Estimated by a model fitted to DFT

crystal & symmetry & system & method & result \\
\hline
monoclinic HfO2 & P21/c & 1NN complex of an extra F atom between lattice sites with C at an interstitial site & ML-predicted HSE06 & binding energy in the neutral charge state 2.82 eV \\
TaN & P-6m2 & I migration by the vacancy mechanism, WC-type, on N's site, paired with a vacancy of N & ML-predicted r2SCAN & migration barrier 5.19 eV \\
m-ZrO2 & - & interstitial Mn directly beside Si at a site normally held by Zr & ML-predicted HSE06 & energy gain upon Si_Zr(0) + Mn_i(-1) → Si_Zr–Mn_i(-1) 1.22 eV \\
litharge-type SnO & - & complex of Sc at a site normally held by Sn and one Zr atom in place of a host Sn atom at nearest-neighbour separation & ML-estimated HSE06 & neutral-state association energy 0.07 eV \\
C & Fd-3m & Re at a C site next to a missing C atom & ML-predicted HSE06 & binding energy (attraction positive) for Re_C(+2) + v_C(0) → Re_C–v_C(+2) 7.88 eV \\
sinoite (Si2N2O) & - & W_Si substitution next to a missing N atom & surrogate HSE06 & binding energy at E_F = mid-gap 2.87 eV \\
crystalline InGaZnO4, with Ga and Zn ordered in rows & - & 1NN complex of Ca substituting for In with Li substituting for Zn & surrogate HSE06 & energy released by the reaction Ca_In(0) + Li_Zn(0) → Ca_In–Li_Zn(0) 0.33 eV \\
GeO2 & P3121 & N_int in charge state -3, α-quartz & ML-HSE06 & migration barrier 1.65 eV \\